These calculated values have been blurred a little, so none is exact

| Formula | System | Method | Remark | Migration enthalpy (within the (1 0 0) plane) [eV] |
|---|---|---|---|---|
| monoclinic HfO2 | mobile interstitial Au in charge state -1 | approximate HSE06 | The r2SCAN search in 96 sites also met a path whose top is at only about 1.6 eV | 1.74 |